TiAl(101) in contact with delafossite-structured CuAlO2(01−12) / ML-r²SCAN+rVV10 (remark: this method failed a lab check) / work of separation: 1.85 J/m^2
Co(0001) in contact with MgB-ended aluminium diboride-structured MgB2(10−14) / ML-r²SCAN+rVV10 (remark: this method failed a lab check) / work of separation: 3.03 J/m^2
Ba(110) in contact with fluorite-structured CdF2(111) / ML-r²SCAN+rVV10 (remark: this method failed a lab check) / work of separation: 1.79 J/m^2
Fe(110) in contact with α-MoB-structured WB(112) / ML-r²SCAN+rVV10 (remark: this method failed a lab check) / work of separation: 4.62 J/m^2